Output of a DFT surrogate for materials that may not exist (not calculations):

compound  space group  theory  ε″ (interband, 2 eV)
Ca2Ir2Al  Immm, orthorhombic  ML-r²SCAN  13
Sr2Pt6Cu3  P-62m, hexagonal  ML-r²SCAN  20
Nb2Rh  P-3m1, trigonal  ML-r²SCAN  37
BaMg2Cd4  I4/mmm, tetragonal  ML-r²SCAN  25
CaMg2AgAl3Ge2  Amm2, orthorhombic  ML-r²SCAN  35
YCoSb2  P4/nmm, tetragonal  ML-r²SCAN  13
V3Sn  Cmcm, orthorhombic  ML-r²SCAN  23
Sr6La5AlTl2Pt2  I4/mmm, tetragonal  ML-r²SCAN  15
Ga3CuB  R-3m, rhombohedral  ML-r²SCAN  29
Sc4Rh7Si6  Im-3m, cubic  ML-r²SCAN  27
Zr4Ti2V2Cr2PN9  P6_3/mmc, hexagonal  ML-r²SCAN  16
La2Mg5Al2Ga7Fe2  Fmm2, orthorhombic  ML-r²SCAN  27
CrRh3As4  Pm  ML-r²SCAN  21
Zr2Ge6Te9As2S  P4mm, tetragonal  ML-r²SCAN  22
CuPb2  I4/mcm  ML-r²SCAN  26
YHf8Sc7Zn24  Cc  ML-r²SCAN  16